In place of calculations or measurements, all entries below give a machine-learned model's estimate of what the named method would yield. Some random noise has been added.

The segregation energy per atom (most stable interface position minus a position inside the semiconductor) for S substituting for Si at the interface that SiGe(110) forms with Pd3Sn (remark: an idealized interface), according to surrogate r2SCAN, is about -1.96 eV.
At the surrogate r2SCAN level, the interface segregation energy (lowest-energy interface site minus semiconductor bulk site) for substitutional N on the Si site located at the Si(110)/Nb boundary (remark: an idealized interface) is -2.9 eV.
The entry for B at an interstitial site sitting between the TiN film and the Si(001) surface (remark: an idealized interface) records the surrogate r2SCAN best-site segregation energy as -3.2 eV.
With surrogate r2SCAN, the interfacial segregation energy (energy at the preferred interface site, taking the semiconductor interior as zero) for N occupying one Si site at the buried interface of LaSn3-covered Si(110) (remark: an idealized interface) is -3.9 eV.
Note that the surrogate r2SCAN segregation energy per dopant atom for Mg occupying one Si site at the interface of Be on Si(110) (remark: an idealized interface) is about -3.1 eV.
Evaluating the interfacial dopant segregation energy for an interstitial S atom where VIr (relaxed from COD 2310206) meets Si(111) (remark: an idealized interface) with surrogate r2SCAN gives about -2.1 eV.
Turning to amorphous HfSiO4 on Si(001) with a substitutional P atom at the interface (remark: an idealized interface; a learned potential made the glass), the surrogate r2SCAN interface segregation energy (referenced to the dopant inside the semiconductor, negative if the best interface site attracts it) amounts to -0.4 eV.
The surrogate r2SCAN value of the interface segregation energy for the Au interstitial at the junction of amorphous Sc0.9Al0.1O1.5 and Si(001) (remark: an idealized interface; a learned potential made the glass) is about -1.2 eV.
Density functional theory with surrogate r2SCAN puts the solute segregation energy (energy with the dopant at its preferred interface site less that with it in the semiconductor) for a single W interstitial placed at the Pt2Ge (Fe2P type)-on-Ge(111) interface (remark: an idealized interface) at -2.3 eV.
With surrogate r2SCAN, the dopant segregation energy (positive if the dopant prefers the semiconductor interior to every interface site) for interstitial Ta at the alpha-FeSi2 (tetragonal)/Ge(001) interface (remark: an idealized interface) is -4.30 eV.
What does surrogate r2SCAN give for the minimum segregation energy (interface minus semiconductor interior, at the most favourable site) of the Ag interstitial at the boundary between Si(001) and a film of CuAl2 (remark: an idealized interface)? -2.3 eV.
Turning to Be on the Si sublattice placed at the amorphous In0.9P0.1O1.6-on-Si(001) interface (remark: an idealized interface; a learned potential made the glass), the surrogate r2SCAN segregation energy (negative when the best interface site is more stable than a site inside the semiconductor) amounts to -2.2 eV.
